- ordered Mg0.5Zn0.5Se in No. 26, neutral Zn-site vacancy, Zn-rich: ML-r2SCAN meta-GGA formation energy 4.31 eV
- Pd2ZrSe4 in P4122, neutral Pd vacancy, Pd-rich: ML-r2SCAN meta-GGA formation energy 1.38 eV
- Li1 Lu1 Mg1 N2 in No. 156, neutral N-site vacancy, N-rich: ML-r2SCAN meta-GGA formation energy 4.57 eV
- Ag1 As1 Sr1 in No. 109, neutral Sr-site vacancy, Sr-rich: ML-r2SCAN+rVV10 formation energy 3.80 eV